Estimates, from a fitted model

For each compound: ML-estimated elastic constant C11 [GPa]; ML-estimated heat conductivity [W/(m K)]; ML-estimated bulk modulus B [gigapascals]
Sr3Cu2 is 34, 12, 21
Si0.96Zn0.04 is 140, 30, 90
SiH2F6 is 21, 2.9, 11
cubic Ni0.86Cr0.14 [Fm-3m, no. 225] is 260, 47, 190
Co2F5 is 80, 3.5, 43
Sr4TiSe3S3 is 70, 0.73, 44
CsNiH3 is 38, 9, 19
MnW0.8Cr1.2O8 is 120, 3.3, 41